Estimates, from a fitted model

Columns: ML-estimated band-gap energy [eV]; ML-estimated ΔH_f [eV atom⁻¹]; ML-estimated volume per atom [Å³]
Zn0.9Cd0.1WO4, 3.72 -2.10 11.40
Mg3Nb8Mn4O27, 2.66 -2.83 11.56
Mg0.08Pb0.92Se (Fm-3m), 0.34 -0.55 28.4
YbSi66, 0.90 -0.04 20.3
Cs2SnBr1.1Cl4.9, 4.15 -1.75 31.8
Co0.05Sr0.95B2C2, 1.06 -0.38 11.66
BaMg2Zn2Te5, 2.19 -1.03 30.8
Cu2Zn4SnS7, 1.79 -0.76 19.83
Zn(BiTe2)2, 0.37 -0.29 32.0
Na2Pd0.9Zn0.1S3 (C2/c, no. 15), 1.55 -0.84 21.0
AgInO1.11Se0.89, 1.15 -0.89 17.41
Y8Ga2S15, 2.83 -2.08 22.6
Na4Yb3In6B4S22, 2.32 -1.11 21.8
Bi1.8Gd0.2HgSe4, 0.69 -0.42 27.6
Ga(CuSe)3, 1.21 -0.42 19.68
LiZn0.95Cd0.05P, 2.05 -0.65 16.21
BaNa2SnS3.84Se0.16, 3.02 -1.39 25.9
RbGaSe2, 2.71 -1.12 30.2
Ge0.997O, 1.97 -1.41 15.03
F7FeRb2Zn, 3.97 -2.84 14.80
Tm0.78Ga0.3As0.22P0.7, 0.86 -1.32 21.9
Te6S21O32, 3.03 -1.00 17.70
Ba4Sb3ClO8, 3.20 -2.40 20.9
AgGaSnSe4, 1.57 -0.49 26.1